Sb in hcp Co at 750 K; ML-r2SCAN; free energy change per solute atom on segregation from the bulk to grain boundaries -0.6 eV
Sr3MgO4 [Pm]; ML-HSE06; optical permittivity ε_opt 3.3